Properties predicted by machine learning for materials that may not exist (not first-principles results).

When La0.5Y0.5InO3/LaAl0.75Y0.25O3 on SmScO3(001) is calculated with an ML model of a dielectric-dependent hybrid + spin-orbit coupling (remark: this method failed a lab check), the hole barrier from the first layer into the second is 0.16 eV.
We ran an ML model of a dielectric-dependent hybrid + spin-orbit coupling on the β-Ga1.5In0.5O3/β-Al0.75In0.5Ga0.75O3 interface grown on β-Ga2O3(010) (remark: this method failed a lab check) and found that its hole barrier from the first layer into the second is 0.00 eV.
When the β-AlGaO3/β-Ga1.25Al0.75O3 interface grown on β-Al0.5In0.25Ga1.25O3(010) is calculated with an ML model of a dielectric-dependent hybrid + spin-orbit coupling (remark: this method failed a lab check), the hole barrier from the first layer into the second is -0.03 eV.
When the β-Ga1.75Al0.25O3/β-Al1.25In0.25Ga0.5O3 interface grown on β-Ga2O3(010) is calculated with an ML model of a dielectric-dependent hybrid + spin-orbit coupling (remark: this method failed a lab check), the hole barrier from the first layer into the second is 0.17 eV.
We ran an ML model of a dielectric-dependent hybrid + spin-orbit coupling on the β-Ga2O3/β-AlGaO3 interface grown on β-Al1.25In0.25Ga0.5O3(010) (remark: this method failed a lab check) and found that its hole barrier from the first layer into the second is 0.01 eV.
When the KSb0.75Ta0.25O3/Pb0.5Ba0.5SnO3 interface grown on Sr0.5Pb0.5Zr0.75Ge0.25O3(001) is calculated with an ML model of a dielectric-dependent hybrid + spin-orbit coupling (remark: this method failed a lab check), the hole barrier from the first layer into the second is -0.39 eV.
We ran an ML model of a dielectric-dependent hybrid + spin-orbit coupling on the KNb0.5Ta0.5O3/BaHf0.25Zr0.75O3 interface grown on KTa0.25Nb0.75O3(001) (remark: this method failed a lab check) and found that its hole barrier from the first layer into the second is 0.21 eV.
We ran an ML model of a dielectric-dependent hybrid + spin-orbit coupling on the AgNbO3/PbGeO3 interface grown on SrTiO3(001) (remark: this method failed a lab check) and found that its hole barrier from the first layer into the second is 0.06 eV.
When β-Al1.5Ga0.5O3/β-Al1.25In0.5Ga0.25O3 on β-Ga2O3(−201) is calculated with an ML model of a dielectric-dependent hybrid + spin-orbit coupling (remark: this method failed a lab check), the hole barrier from the first layer into the second is -0.47 eV.
When SrSnO3/CaSnO3 on CaHfO3(001) is calculated with an ML model of a dielectric-dependent hybrid + spin-orbit coupling (remark: this method failed a lab check), the hole barrier from the first layer into the second is 0.05 eV.
We ran an ML model of a dielectric-dependent hybrid + spin-orbit coupling on the β-In0.25Al0.75GaO3/β-Al1.25In0.5Ga0.25O3 interface grown on β-AlIn0.25Ga0.75O3(001) (remark: this method failed a lab check) and found that its hole barrier from the first layer into the second is 0.06 eV.
We ran an ML model of a dielectric-dependent hybrid + spin-orbit coupling on β-AlIn0.25Ga0.75O3/β-AlIn0.5Ga0.5O3 on β-Al0.75In0.5Ga0.75O3(010) (remark: this method failed a lab check) and found that its hole barrier from the first layer into the second is 0.01 eV.
We ran an ML model of a dielectric-dependent hybrid + spin-orbit coupling on the KNbO3/Bi0.5Y0.5ScO3 interface grown on NdScO3(001) (remark: this method failed a lab check) and found that its hole barrier from the first layer into the second is -0.66 eV.
We ran an ML model of a dielectric-dependent hybrid + spin-orbit coupling on β-In0.5Ga1.5O3/β-Al0.5In0.5GaO3 on β-Al0.25In0.5Ga1.25O3(010) (remark: this method failed a lab check) and found that its hole barrier from the first layer into the second is -0.16 eV.
When the β-Ga1.5In0.5O3/β-Al0.5In0.25Ga1.25O3 interface grown on β-Al0.75In0.5Ga0.75O3(001) is calculated with an ML model of a dielectric-dependent hybrid + spin-orbit coupling (remark: this method failed a lab check), the hole barrier from the first layer into the second is -0.02 eV.
When the SrTiO3/Ca0.5Ba0.5TiO3 interface grown on KTa0.5Sb0.5O3(001) is calculated with an ML model of a dielectric-dependent hybrid + spin-orbit coupling (remark: this method failed a lab check), the hole barrier from the first layer into the second is 0.09 eV.